A fitted model's guesses for materials that may not exist (not simulated directly):

We ran ML-r2SCAN meta-GGA on Hg2TeS [Cm] and found that its Debye temperature from the mean phonon frequency is 210 K. We ran ML-r2SCAN+rVV10 on Ni2AsS6 [C2/m] and found that its Debye temperature from the mean phonon frequency is 470 K. When HoNiC2 [Amm2] is calculated with ML-r2SCAN meta-GGA, the Debye temperature from the mean phonon frequency is 767 K. We ran ML-r2SCAN+rVV10 on In4CuSiSe8 [P-42m] and found that its Debye temperature from the mean phonon frequency is 272 K. We ran ML-r2SCAN meta-GGA on YbB2C2 [Pnnm] and found that its Debye temperature from the mean phonon frequency is 1162 K. We ran ML-r2SCAN meta-GGA on Si2Ge4TeP3Se2 [R3m] and found that its Debye temperature from the mean phonon frequency is 410 K. We ran ML-r2SCAN+rVV10 on Rb3OBr [P63/mmc] and found that its Debye temperature from the mean phonon frequency is 200 K. When Zn4Sr3P12 [P-3m1] is calculated with ML-r2SCAN meta-GGA, the Debye temperature from the mean phonon frequency is 430 K. We ran ML-r2SCAN meta-GGA on Ga9Fe2Sr [P6/mmm] and found that its Debye temperature from the mean phonon frequency is 298 K. We ran ML-r2SCAN meta-GGA on YSiN2F [P21/m] and found that its Debye temperature from the mean phonon frequency is 838 K. We ran ML-r2SCAN meta-GGA on Ag6Ca3SrBa2P6 [P-1] and found that its Debye temperature from the mean phonon frequency is 281 K. When Li2Al2W3Se5S9 [Pna21] is calculated with ML-r2SCAN meta-GGA, the Debye temperature from the mean phonon frequency is 454 K. When Ge2HfO6 [C2/c] is calculated with ML-r2SCAN meta-GGA, the Debye temperature from the mean phonon frequency is 772 K. We ran ML-r2SCAN meta-GGA on CsHf4Fe2P5Rh [P4/mmm] and found that its Debye temperature from the mean phonon frequency is 379 K. When titanium monosulfide [Pnma] is calculated with ML-r2SCAN meta-GGA, the Debye temperature from the mean phonon frequency is 504 K. When AlCa2B2 [R32] is calculated with ML-r2SCAN meta-GGA, the Debye temperature from the mean phonon frequency is 631 K.